Machine-learning estimates, not calculations

## 3C-SiC (space group F-43m), vanadium interstitial migration, 2+ charge state
estimated r2SCAN meta-GGA results
migration barrier: 2.77 eV